These calculated values have been blurred a little, so none is exact.

With exchange and correlation described by approximate DFT (r2SCAN), the 3D migration energy barrier Em for interstitial Ca diffusion in zinc-blende aluminum arsenide (F-43m, #216, doubly positive) is about 2.00 eV.
Based on approximate hybrid DFT (HSE06), the 3D migration energy barrier Em for interstitial Hf diffusion in zinc-blende ZnTe (F-43m, #216, singly positive, unpaired electrons: 3) (remark: The search reached its limit of time before it had tried every likely hop, so a lower path is likelier than usual; If the spin changes on the way, to 1 unpaired electrons, the barrier in r2SCAN could be as low as 0.99 eV) is estimated at about 2.2 eV.
The approximate DFT (r2SCAN) functional places the 3D migration energy barrier Em for diffusion of the Si_In-V_In complex in zinc-blende indium phosphide (F-43m, #216, doubly negative) at about 2.7 eV.
Checked the approximate hybrid DFT (HSE06) 3D migration energy barrier Em for interstitial Ca diffusion in garnet YAG (Ia-3d, #230, doubly positive) and got about 1.53 eV.
For interstitial Pt diffusion in wurtzite aluminum nitride (P63mc, #186, net charge 0), we find the approximate DFT (r2SCAN) ΔEm for migration in the (0 0 1) plane to be 0.76 eV.
Method: approximate DFT (r2SCAN); property: 3D migration energy barrier Em; structure: vanadium migration by the interstitial mechanism in Y2O3 (Ia-3, bixbyite, charge +2, unpaired electrons: 3); value: about 1.83 eV.
In approximate hybrid DFT (HSE06), the 3D migration energy barrier Em associated with F migration by the interstitial mechanism in C (Fd-3m, diamond-cubic, charge +1) (remark: The program warned of excitonic_instability at the lowest form or on the highest hop, so an electronic state may not be the lowest; At the highest saddle the closed shell isn't the lowest electronic state; If the spin changes on the way, to 2 unpaired electrons, the barrier in HSE06 could be as low as 4.49 eV) is about 4.5 eV.
Property: 3D migration energy barrier Em; system: interstitial He diffusion in rock-salt magnesium oxide (Fm-3m, #225, net charge 0); approximate hybrid DFT (HSE06) value: about 0.76 eV.
Checked the approximate DFT (r2SCAN) 3D migration energy barrier Em for Au migration by the interstitial mechanism in SiGe (F-43m, ordered zinc-blende, charge -1) and got 0.41 eV.
Estimated ΔEm for migration in the (0 0 1) plane for C migration by the vacancy mechanism in La2O3 (P-3m1, hexagonal, on O's site, paired with a vacancy of O, charge 0) (approximate DFT (r2SCAN)): about 0.64 eV.
Method: approximate DFT (r2SCAN); property: ΔEm for migration in the (0 0 1) plane; structure: interstitial F diffusion in corundum alumina (R-3c, #167, singly positive) (remark: At the highest saddle the closed shell isn't the lowest electronic state); value: about 2.0 eV.
The approximate DFT (r2SCAN) functional places the ΔEm for migration in the (0 0 1) plane for interstitial Sb diffusion in bulk 2H-tungsten disulfide (P63/mmc, #194, net charge 0, unpaired electrons: 1) (remark: r2SCAN's barrier changed by -0.34 eV from the smaller supercell to the larger, so it may not be converged in the cell's size) at 0.25 eV.
